Surrogate-model predictions

At the ML-estimated r2SCAN+rVV10 level, Fm-3m Pb(100) on Pnma Sr3SiO(010) (remark: this method failed a lab check: work of separation) shows a work of interfacial separation of 0.96 J m-2. According to ML-estimated r2SCAN+rVV10, cubic Cu₂O (110) on a cubic KZnF₃ (100) substrate has a work of interfacial separation of 1.11 J m-2. At the ML-estimated r2SCAN+rVV10 level, the BeO (112̄0) (wurtzite type)–RuAl (110) interface (remark: this method failed a lab check: a work of adhesion's change between two substrates) shows a work of separation (WoS) of 1.05 J m-2. According to ML-estimated r2SCAN+rVV10, tetragonal TaAs (001) on a cubic Cu (110) substrate has a work of interfacial separation of 3.91 J m-2. According to ML-estimated r2SCAN+rVV10, cubic LaRh₂ (110) on a cubic K₃AuO (110) substrate (remark: this method failed a lab check: work of separation) has a work of interfacial separation of 1.67 J m-2. At the ML-estimated r2SCAN+rVV10 level, cubic Fe₄N (100) on a tetragonal CaMoO₄ (101) substrate (remark: this method failed a lab check: work of separation) shows a work of interfacial separation of 1.2 J m-2. According to ML-estimated r2SCAN+rVV10, cubic ScNi₂ (100) on an orthorhombic ZrGe₂ (010) substrate has a work of interfacial separation of 3.39 J m-2. At the ML-estimated r2SCAN+rVV10 level, orthorhombic CuSbS₂ (001) on a cubic LiBr (100) substrate shows a work of interfacial separation of 0.34 J m-2. According to ML-estimated r2SCAN+rVV10, Ni(001) on HfC(110) (rock salt structure) (remark: this method has passed no lab check, and failed one on pairs that react) has a work of separation (WoS) of 4.67 J m-2. According to ML-estimated r2SCAN+rVV10, tetragonal WSi₂ (001) on a tetragonal Ba₄Sb₂O (001) substrate (remark: this method failed a lab check: work of separation) has a work of interfacial separation of 1.12 J m-2. According to ML-estimated r2SCAN+rVV10, orthorhombic Mo₂C (010) on a cubic YRh₂ (110) substrate has a work of interfacial separation of 4.08 J m-2. At the ML-estimated r2SCAN+rVV10 level, Pnma TiSi(001) on P2/c ScNbO4(11-1) (remark: this method failed a lab check: work of separation) shows a work of interfacial separation of 1.71 J m-2.